Estimates from a network trained on simulations for materials that may not exist (not first-principles results).

Compound	Theory	Valence band offset E_v(film) − E_v(substrate) [eV]
CdS(110) [F-43m]/Zn2PN3(100) [Cmc21]	ML-r²SCAN+rVV10 with HSE06 band edges	0.0